# Surrogate-model predictions for materials that may not exist (not simulated directly)

Within ML-r2SCAN+rVV10, the gold(111)/thorium dioxide (110) interface (remark: this method failed a lab check) is found to have a work of separation of 0.81 J/m².
Within ML-r2SCAN+rVV10, the titanium aluminide (101)/hafnium nitride (001) interface (remark: this method failed a lab check) is found to have a work of separation of 2.71 J/m².
the lanthanum(111)/β-silicon nitride-structured silicon nitride (10−10) interface was studied in ML-r2SCAN+rVV10 (remark: this method failed a lab check), where its work of separation equals 3.20 J/m².
Within ML-r2SCAN+rVV10, Mg(0001) on IrSi(011) (MnP structure) (remark: this method failed a lab check) is found to have a work of separation of 2.40 J/m².
the zinc(0001)/tin dioxide (110) interface was studied in ML-r2SCAN+rVV10 (remark: this method failed a lab check), where its work of separation equals 1.12 J/m².
the zirconium(0001)/hafnium carbide (001) interface was studied in ML-r2SCAN+rVV10 (remark: this method failed a lab check), where its work of separation equals 3.21 J/m².
Within ML-r2SCAN+rVV10, the cobalt(0001)/B-terminated ditungsten boride (001) interface (remark: this method failed a lab check) is found to have a work of separation of 4.55 J/m².
Within ML-r2SCAN+rVV10, Co(0001) on Pd2Si(0001) (Fe2P structure) (remark: this method failed a lab check) is found to have a work of separation of 3.26 J/m².
Within ML-r2SCAN+rVV10, the zirconium(0001)/cuprous oxide (111) interface (remark: this method failed a lab check) is found to have a work of separation of 4.53 J/m².
Within ML-r2SCAN+rVV10, K(110) on Ti2N(101) (anti-rutile structure) (remark: this method failed a lab check) is found to have a work of separation of 0.83 J/m².
the CuAu(101)/osmium dioxide (101) interface was studied in ML-r2SCAN+rVV10 (remark: this method failed a lab check), where its work of separation equals 1.58 J/m².
Al(111) on TiAl-ended Ti3AlN(001) (antiperovskite structure) was studied in ML-r2SCAN+rVV10 (remark: this method failed a lab check), where its work of separation equals 2.59 J/m².